Machine-learning estimates, not calculations

* 4H-CSi in P63mc, defect pair of a Sr atom occupying a C lattice site and an As atom occupying a Si lattice site: ML-DFT-HSE06 binding energy (positive if they attract) (Fermi level at mid-gap) 1.2 eV
* alpha-quartz O2Si, defect pair of Li in an interstitial position and an Ag atom occupying a Si lattice site: estimated DFT-HSE06 binding energy (positive if they attract) (between neutral defects) 7.61 eV
* monoclinic HfO2 in P21/c, defect pair of an O vacancy defect and a N atom occupying an O lattice site: ML-DFT-HSE06 binding energy (positive if they attract) (N_O(-1) + v_O(+2) → N_O–v_O(+1)) 0.85 eV
* GaN, defect pair of a P atom occupying a N lattice site and a Cu atom occupying a Ga lattice site: ML-predicted DFT-HSE06 binding energy (positive if they attract) (Cu_Ga(-2) + P_N(0) → Cu_Ga–P_N(-2)) 0.35 eV
* θ-Al2O3 in C2/m, Ni on Al's site next to interstitial F: ML-estimated DFT-HSE06 binding energy (positive if they attract) (Fermi level at the conduction band's bottom) -0.62 eV